Machine-learning estimates, not calculations

When cubic Al(110) on top of orthorhombic BaCu4S3(010) is calculated with estimated r2SCAN+rVV10 (remark: this method failed a lab check: work of separation), the interfacial work of separation is 0.69 J m-2. We ran estimated r2SCAN+rVV10 on trigonal HfTe2(0001) on top of cubic CuBr(110) (remark: this method failed a lab check: work of separation) and found that its interfacial work of separation is 0.21 J m-2. When tetragonal TiGa3(101) on top of cubic Rb2TeCl6(111) is calculated with estimated r2SCAN+rVV10 (remark: this method failed a lab check: work of separation), the interfacial work of separation is 1.08 J m-2. When cubic Pt(110) on top of hexagonal MoN(11-20) is calculated with estimated r2SCAN+rVV10, the interfacial work of separation is 4.29 J m-2. We ran estimated r2SCAN+rVV10 on tetragonal NbIr(101) on top of hexagonal WC(11-20) and found that its interfacial work of separation is 5.27 J m-2. We ran estimated r2SCAN+rVV10 on hexagonal SrPd5(10-10) on top of cubic CuAu3(110) and found that its interfacial work of separation is 2.98 J m-2. We ran estimated r2SCAN+rVV10 on Pm-3m LaCd(110) on P6222 NbSi2(10-10) and found that its interfacial work of separation is 2.79 J m-2. We ran estimated r2SCAN+rVV10 on tetragonal YSi2(101) on top of tetragonal Y2BiO2(001) and found that its interfacial work of separation is 2.2 J m-2. We ran estimated r2SCAN+rVV10 on cubic ThSe(100) on top of cubic LiH(100) (remark: this method failed a lab check: work of separation) and found that its interfacial work of separation is 0.34 J m-2. When orthorhombic GeAsSe(001) on top of rhombohedral KNdS2(0001) is calculated with estimated r2SCAN+rVV10, the interfacial work of separation is 0.24 J m-2. When cubic K(100) on top of cubic Rh2P(110) is calculated with estimated r2SCAN+rVV10, the interfacial work of separation is 1.31 J m-2. We ran estimated r2SCAN+rVV10 on cubic Ag3PO4(100) on top of orthorhombic SrHfO3(101) and found that its interfacial work of separation is 1.64 J m-2. When tetragonal Ir3Si(001) on top of tetragonal Ca4Sb2O(001) is calculated with estimated r2SCAN+rVV10 (remark: this method failed a lab check: work of separation), the interfacial work of separation is 2.18 J m-2. We ran estimated r2SCAN+rVV10 on orthorhombic TiSi(001) on top of cubic TmIn3(111) and found that its interfacial work of separation is 2.04 J m-2. We ran estimated r2SCAN+rVV10 on orthorhombic Pd3Te2(010) on top of tetragonal FePt(001) and found that its interfacial work of separation is 3.48 J m-2. When tetragonal TaTe4(100) on top of cubic Al(111) is calculated with estimated r2SCAN+rVV10, the interfacial work of separation is 0.62 J m-2.